Machine-learning estimates, not calculations

We ran surrogate r2SCAN+rVV10 on Ba2ZnN2(001) [I4/mmm] deposited on Sr2Nb2O7(010) [Cmc21] and found that its ideal work of separation is 0.75 J m-2.
We ran surrogate r2SCAN+rVV10 on W2B(211) [I4/mcm] deposited on SrSb2O6(11-20) [P-31m] (remark: this method failed a lab check: work of separation) and found that its ideal work of separation is 3.17 J m-2.
When InF3(01-12) [R-3c] deposited on CsS(011) [Immm] is calculated with surrogate r2SCAN+rVV10, the ideal work of separation is 0.53 J m-2.
When SrZrO3(010) [Pnma] deposited on MgO(100) [Fm-3m] is calculated with surrogate r2SCAN+rVV10, the ideal work of separation is 2.02 J m-2.
When Cmcm HfSi2(010) on Fm-3m PbS(100) is calculated with surrogate r2SCAN+rVV10 (remark: this method failed a lab check: work of separation), the ideal work of separation is 1.73 J m-2.
When AgScSe2(10-10) [P-3m1] deposited on GeF2(011) [P212121] is calculated with surrogate r2SCAN+rVV10, the ideal work of separation is 0.39 J m-2.
When Pm-3m MgAg(110) on C2/m Gd3BiO3(100) is calculated with surrogate r2SCAN+rVV10 (remark: this method failed a lab check: work of separation), the ideal work of separation is 1.23 J m-2.
When NbSe2(0001) [P63/mmc] deposited on Fe3Al(110) [Fm-3m] is calculated with surrogate r2SCAN+rVV10, the ideal work of separation is 1.85 J m-2.
When CuAu(101) on PdSi(011) (MnP structure) is calculated with surrogate r2SCAN+rVV10 (remark: this method has passed no lab check, and failed one on pairs that react), the ideal work of separation is 2.42 J m-2.
When Pm-3m MgPd(110) on P-3m1 SrMg2As2(10-11) is calculated with surrogate r2SCAN+rVV10 (remark: this method failed a lab check: work of separation), the ideal work of separation is 1.11 J m-2.
When Pnma NiGe(011) on R-3m Sr3P2O8(01-15) is calculated with surrogate r2SCAN+rVV10 (remark: this method failed a lab check: work of separation), the ideal work of separation is 0.77 J m-2.
We ran surrogate r2SCAN+rVV10 on Y(0001) on Ta-ended Ta2N(0001) (remark: this method has passed no lab check, and failed one on pairs that react) and found that its ideal work of separation is 3.6 J m-2.
When Cmcm BaPd(010) on I41/amd YSi2(001) is calculated with surrogate r2SCAN+rVV10, the ideal work of separation is 1.37 J m-2.
When Ir2P(100) [Fm-3m] deposited on VRh3(100) [Pm-3m] is calculated with surrogate r2SCAN+rVV10, the ideal work of separation is 7.49 J m-2.
We ran surrogate r2SCAN+rVV10 on LaPb3(100) [Pm-3m] deposited on CaO(100) [Fm-3m] (remark: this method failed a lab check: work of separation) and found that its ideal work of separation is 0.97 J m-2.
We ran surrogate r2SCAN+rVV10 on NdMg2(100) [Fd-3m] deposited on NbRu(101) [P4/mmm] and found that its ideal work of separation is 2.81 J m-2.